Learned estimates of DFT results for possibly hypothetical materials

Task: estimate the ML-r²SCAN+rVV10 result for As2SeZn4 (P3m1) (remark: without LO-TO splitting).
Answer: top optical phonon 257 cm⁻¹

Task: estimate the ML-HSE06 result for As2O7Sr2 (P-1) (remark: without LO-TO splitting).
Answer: top optical phonon 922 cm⁻¹

Task: estimate the ML-r²SCAN result for Na2SiP2 (Ibam) (remark: without LO-TO splitting).
Answer: top optical phonon 504 cm⁻¹

Task: estimate the ML-r²SCAN result for Al6CdHfO18Sr6 (R-3) (remark: without LO-TO splitting).
Answer: top optical phonon 929 cm⁻¹

Task: estimate the ML-r²SCAN+U result for Ag5Ga5O40S6Te4 (Pnma) (remark: without LO-TO splitting).
Answer: top optical phonon 1208 cm⁻¹

Task: estimate the ML-r²SCAN result for CdF2H3N (R3m) (remark: without LO-TO splitting).
Answer: top optical phonon 3442 cm⁻¹

Task: estimate the ML-r²SCAN result for BiCeNa2S4 (P2/m) (remark: without LO-TO splitting).
Answer: top optical phonon 266 cm⁻¹

Task: estimate the ML-r²SCAN result for GeO4Sr2 (P-3m1) (remark: without LO-TO splitting).
Answer: top optical phonon 817 cm⁻¹